Surrogate-model predictions

Formula & System & Theory & Binding energy (positive if they attract) (Fermi level at the valence band's top) [eV] \\
\hline
α-quartz silica & beryllium-for-silicon substitution paired with a carbon-for-silicon substitution & surrogate HSE06 hybrid DFT & 0.99 \\